Estimated by a model fitted to DFT

surrogate HSE06 predicts that the Re–Zn complex ($\mathrm{Re_{Al}}$–$\mathrm{Zn_{Al}}$) in wurtzite AlN (remark: shallow levels aren't counted) has a transition level below conduction band (0/-1) of 1.75 eV. ML-predicted r²SCAN gives interstitial Ru ($\mathrm{Ru_{i}}$) diffusion in BN [P6$_{3}$/mmc] (hexagonal, q=+1) a migration barrier of 0.42 eV. ML-estimated r²SCAN predicts that interstitial As ($\mathrm{As_{i}}$) diffusion in BeO [P6$_{3}$mc] (wurtzite, q=-1) has a migration barrier of 1.34 eV. surrogate HSE06 gives vacancy-mediated N diffusion on the S sublattice in SZn [F$\bar{4}$3m] (zinc-blende, q=0) a migration barrier of 2.52 eV. ML-predicted HSE06 gives the Be–K complex ($\mathrm{Be_{Al}}$–$\mathrm{K_{Al}}$) in sapphire (Al$_{2}$O$_{3}$) (remark: shallow levels aren't counted) a transition level above valence band (+1/0) of 1.19 eV. surrogate HSE06 predicts that a vacancy of Si next to interstitial Cr in diamond cubic Si [Fd-3m] has a binding energy (positive if they attract) (v_Si(-1) + Cr_i(+1) → v_Si–Cr_i(0)) of 2.44 eV. estimated HSE06 predicts that the I–N complex ($\mathrm{I_{Si}}$–$\mathrm{N_{Si}}$) in 4H-CSi [P6$_{3}$mc] (remark: shallow levels aren't counted) has a transition level above valence band (0/-1) of 2.8 eV. ML-estimated HSE06 gives F on O's site next to interstitial F in wurtzite ZnO [P63mc] a binding energy (positive if they attract) (Fermi level at the valence band's top) of 0.21 eV. ML-HSE06 gives In on Ga's site next to P on Ga's site in zinc-blende GaAs [F-43m] a binding energy (positive if they attract) (In_Ga(0) + P_Ga(+2) → In_Ga–P_Ga(+2)) of 0.05 eV. ML-r²SCAN gives interstitial B ($\mathrm{B_{i}}$) diffusion in MgO [Fm$\bar{3}$m] (rock-salt, q=+1) a migration barrier of 1.97 eV. estimated HSE06 predicts that the In–H complex ($\mathrm{In_{Hf}}$–$\mathrm{H_{i}}$) in HfO$_{4}$Zr [Pc] (chemically ordered alloy) has a binding energy (positive if they attract) (Fermi level at the host's own trapped hole's level) of 0.04 eV. estimated HSE06 predicts that interstitial Na ($\mathrm{Na_{i}}$) diffusion in O$_{2}$Zr [P4$_{2}$/nmc] (tetragonal, q=+1) has a migration barrier of 1.89 eV. surrogate HSE06 gives the P–Si complex ($\mathrm{P_{O}}$–$\mathrm{Si_{Sn}}$) in cassiterite (O$_{2}$Sn) a binding energy (positive if they attract) (P_O(+3) + Si_Sn(0) → P_O–Si_Sn(+3)) of 2.03 eV. ML-r²SCAN predicts that Ga migration by the interstitial mechanism in ZrSiO4 [I41/amd] (zircon-type, charge +3) has a migration barrier of 0.3 eV. estimated HSE06 predicts that the Al–Ba complex ($\mathrm{Al_{Mo}}$–$\mathrm{Ba_{Mo}}$) in molybdenite (MoS$_{2}$) [P6$_{3}$/mmc] has a binding energy (positive if they attract) (Fermi level at the valence band's top) of 1.58 eV. ML-estimated HSE06 gives the Al–O complex ($\mathrm{Al_{Hf}}$–$\mathrm{O_{i}}$) in monoclinic HfO$_{2}$ [P2$_{1}$/c] (remark: shallow levels aren't counted) a transition level above valence band (+1/0) of 1.38 eV. estimated HSE06 predicts that the N–Na complex ($\mathrm{N_{C}}$–$\mathrm{Na_{C}}$) in cubic diamond (C) has a binding energy (positive if they attract) (between neutral defects) of 5.9 eV. estimated HSE06 gives interstitial H next to interstitial K in cubic Y2O3 [Ia-3] (remark: shallow levels aren't counted) a transition level below conduction band (+2/0) of 2.49 eV. ML-predicted HSE06 predicts that the C–Fe complex ($\mathrm{C_{O}}$–$\mathrm{Fe_{In}}$) in bixbyite In$_{2}$O$_{3}$ has a binding energy (positive if they attract) (C_O(+6) + Fe_In(0) → C_O–Fe_In(+6)) of 0.97 eV. surrogate r²SCAN predicts that Y migration by the interstitial mechanism in GaP [F-43m] (zinc-blende, charge +3) has a migration barrier of 1.75 eV. ML-HSE06 predicts that the Hf–Zn complex ($\mathrm{Hf_{In}}$–$\mathrm{Zn_{In}}$) in zinc-blende InP has a binding energy (positive if they attract) (Hf_In(+1) + Zn_In(-1) → Hf_In–Zn_In(0)) of 0.3 eV. estimated HSE06 predicts that a zinc divacancy ($\mathrm{V_{Zn}}$–$\mathrm{V_{Zn}}$) in zinc-blende TeZn has a binding energy (positive if they attract) (between neutral defects) of 0.98 eV. estimated r²SCAN gives interstitial O ($\mathrm{O_{i}}$) diffusion in GaSb [F$\bar{4}$3m] (zinc-blende, q=-2) a migration barrier of 1.63 eV. estimated HSE06 gives the Cl–C complex ($\mathrm{Cl_{N}}$–$\mathrm{C_{i}}$) in wurtzite GaN a binding energy (positive if they attract) (Fermi level at the conduction band's bottom) of 1.46 eV.